Within ML-r²SCAN, Ce₃Fe₂Si₂Pt₅ (#164) is found to have a largest site-resolved magnetic moment of 3.0 μ_B.
CeLaNi3 (R-3m) was studied in ML-r²SCAN, where its electrical resistivity times electron MFP equals 21 ×10⁻¹⁶ Ω m².